Properties predicted by machine learning (not first-principles results).

With ML-r2SCAN+rVV10, we obtain for CaSe2 in Pc, monoclinic a mh of 0.76 m0. Calculations on BaNd2Mo4O16 in C2/c, monoclinic with ML-r2SCAN yield a mh of 6.5 m0. Calculations on NiSc2SnO6 in R3, rhombohedral with ML-r2SCAN+U yield a mh of 8.7 m0. Calculations on Cs3GdI2Br4 in C2 with ML-r2SCAN+rVV10 yield a mh of 3.9 m0. With ML-r2SCAN+rVV10, we obtain for Fr8As2Se in P21/c a mh of 2.83 m0. Calculations on Mg6As2PN in P21/c, monoclinic with ML-r2SCAN+rVV10 yield a mh of 0.68 m0. With ML-r2SCAN, we obtain for Sc2GaF9 in P-3m1, trigonal a mh of 4.3 m0. With ML-r2SCAN+rVV10, we obtain for BaNpCl6 in R-3, rhombohedral a mh of 21.1 m0.